Properties predicted by machine learning for known or invented materials (not calculations):

ML-r2SCAN run on Y5Nb5Bi6Rh10Pb4 [Cmc21] finished: largest longitudinal d = 5 pC/N
ML-r2SCAN run on Cu2CdGeO2S2 [C2] finished: largest longitudinal d = 8 pC/N
ML-r2SCAN run on Ca2Y6Cd2O13 [Amm2] finished: largest longitudinal d = 2 pC/N
ML-r2SCAN+rVV10 and r2SCAN run on BaAg2SnSe2S2 [C2] finished: largest longitudinal d = 6 pC/N
ML-r2SCAN run on CaB2S4 [Cc] finished: largest longitudinal d = 20 pC/N
ML-r2SCAN run on YBi(SbO4)2 [I-4m2] finished: largest longitudinal d = 4 pC/N
ML-r2SCAN and HSE06 run on Cu2TiF8 [I222] finished: largest longitudinal d = 1 pC/N
ML-r2SCAN+rVV10 and r2SCAN run on GaB2Sb3 [Cc] finished: largest longitudinal d = 2 pC/N
ML-r2SCAN run on CaHf(AsO4)2 [I-4m2] finished: largest longitudinal d = 2 pC/N
ML-r2SCAN run on Mg3V4BiSbO16 [P321] finished: largest longitudinal d = 4 pC/N
ML-r2SCAN run on Ra2Si9SnO22 [P-6c2] finished: largest longitudinal d = 1 pC/N
ML-r2SCAN run on CaTiGe2O7 [C2] finished: largest longitudinal d = 17 pC/N
ML-r2SCAN+rVV10 and r2SCAN run on BeAl2Te4 [P1] finished: largest longitudinal d = 2 pC/N
ML-r2SCAN+rVV10 and r2SCAN run on SrSe [R3m] finished: largest longitudinal d = 4 pC/N
ML-PBEsol+U run on NiAlCaO6 [P42nm] finished: largest longitudinal d = 3 pC/N
ML-r2SCAN run on BaSrGeO4 [P212121] finished: largest longitudinal d = 1 pC/N
ML-r2SCAN+rVV10 and r2SCAN run on As4Te3Se3 [Cm] finished: largest longitudinal d = 37 pC/N
ML-r2SCAN run on SrZrGe2O7 [C2] finished: largest longitudinal d = 7 pC/N
ML-r2SCAN run on Hf3GeO8 [I-42m] finished: largest longitudinal d = 43 pC/N
ML-r2SCAN run on Ag2Al2TeS3 [C2] finished: largest longitudinal d = 7 pC/N
ML-r2SCAN run on MgZr(AsO4)2 [P63mc] finished: largest longitudinal d = 2 pC/N
ML-r2SCAN run on GaIn2As3 [Cc] finished: largest longitudinal d = 1 pC/N
ML-r2SCAN run on MgGa2Te4 [Pc] finished: largest longitudinal d = 3 pC/N
ML-r2SCAN run on MgSc2ZrO6 [R3] finished: largest longitudinal d = 2 pC/N
ML-r2SCAN run on MgGaGeH [P3m1] finished: largest longitudinal d = 8 pC/N
ML-r2SCAN run on SrTiSi2O7 [C2] finished: largest longitudinal d = 7 pC/N
ML-r2SCAN run on MgGe(SO4)3 [R3c] finished: largest longitudinal d = 3 pC/N
ML-r2SCAN run on CdZn7S8 [F-43m] finished: largest longitudinal d = 1 pC/N
ML-r2SCAN+rVV10 and r2SCAN run on Bi3AlSe6 [Cmc21] finished: largest longitudinal d = 25 pC/N
ML-r2SCAN run on WSO6 [Amm2] finished: largest longitudinal d = 4 pC/N
ML-r2SCAN run on SrLaON [Pca21] finished: largest longitudinal d = 76 pC/N
ML-r2SCAN+rVV10 and r2SCAN run on NaSrLaSiSe5 [I-42d] finished: largest longitudinal d = 15 pC/N